Estimated by a model fitted to DFT

Pbam Y4C5(100) on R-3m RbLuSe2(0001) | estimated r²SCAN+rVV10 (remark: this method failed a lab check: work of separation) | work of separation (WoS): 0.2 J/m^2
InGaAs₂ (100) (P4̄m2) [zincblende (110)]/Dy₂O₃ (110) (Ia3̄) interface | estimated r²SCAN+rVV10 | work of separation (WoS): 0.7 J/m^2
PtAl (111) (P2₁3)/CeO₂ (111) (Fm3̄m) interface | estimated r²SCAN+rVV10 (remark: this method failed a lab check: work of separation) | work of separation (WoS): 1.8 J/m^2
SiC (110) (F4̄3m)/Sr₃Ti₂O₇ (001) (I4/mmm) interface | estimated r²SCAN+rVV10 | work of separation (WoS): 1.5 J/m^2